Machine-learning estimates, not calculations

| formula | method | remark | work of separation [J/m²] |
|---|---|---|---|
| cubic MgSe2(110) with a cubic tantalum carbide (100) overlayer | ML-predicted r²SCAN+rVV10 | this method failed a lab check: work of separation | 0.94 |
| I4/mmm Gd2BiO2(001) on P63/mmc Ti2GaN(0001) | ML-predicted r²SCAN+rVV10 | - | 3.18 |
| tetragonal niobium tetratelluride (111) with a hexagonal NbAu2(10-10) overlayer | ML-predicted r²SCAN+rVV10 | - | 2.88 |
| hexagonal zinc(0001) with a hexagonal dihafnium sulfide (10-12) overlayer | ML-predicted r²SCAN+rVV10 | - | 2.64 |
| hexagonal aluminum nitride (11-20) with an orthorhombic SrCaSn(100) overlayer | ML-predicted r²SCAN+rVV10 | - | 1.05 |
| R-3m B6As(01-12) on P63/mmc MoS2(0001) | ML-predicted r²SCAN+rVV10 | - | 1.13 |
| Pa-3 ZnSe2(110) on P63/mmc SrCuAs(10-10) | ML-predicted r²SCAN+rVV10 | - | 1.39 |
| I4/mmm NbGa3(001) on Fd-3m LuRh2(100) | ML-predicted r²SCAN+rVV10 | - | 3.8 |
| cubic erbium antimonide (100) with a cubic thorium(100) overlayer | ML-predicted r²SCAN+rVV10 | - | 1.89 |
| rhenium(0001)–TiSi-ended pentatitanium trisilicide (0001) interface | ML-predicted r²SCAN+rVV10 | this method has passed no lab check, and failed one on pairs that react | 4.88 |
| P21212 Pd7Se4(010) on Pmmn Cu3Ge(100) | ML-predicted r²SCAN+rVV10 | - | 2.23 |
| nickel monoaluminide (110)–zinc tungstate (010) interface | ML-predicted r²SCAN+rVV10 | this method failed a lab check: a work of adhesion's change between two substrates | 1.05 |
| Fm-3m Co2MnSi(211) on R-3c ScBO3(10-14) | ML-predicted r²SCAN+rVV10 | this method failed a lab check: work of separation | 1.12 |
| F-43m CuI(110) on R-3m KPrS2(10-14) | ML-predicted r²SCAN+rVV10 | - | 0.44 |
| tetragonal niobium arsenide (001) with an orthorhombic cobalt monoboride (210) overlayer | ML-predicted r²SCAN+rVV10 | - | 4.6 |
| Pm-3m LuMg(111) on Pnma SnSe(100) | ML-predicted r²SCAN+rVV10 | this method failed a lab check: work of separation | 2.22 |